ML-r2SCAN+rVV10 predicts that trigonal Y3Sb2S [P-3m1, #164] has a bulk modulus B_0 of 74 GPa.

ML-HSE gives C15H14INO2 [P-1] an estimated VBM–CBM gap of 3.61 eV.

ML-r2SCAN with HSE06 band edges gives C at the O position (CO) in monoclinic Bi2(SeO3)3 [P21/c, #14] (remark: further charges may be stable) a (0/-1) defect level above the top of the valence band of 2.83 eV.

ML-r²SCAN predicts that amorphous Zr0.61Si0.39O2 (remark: a learned potential made the glass) has a static dielectric constant of 13.4.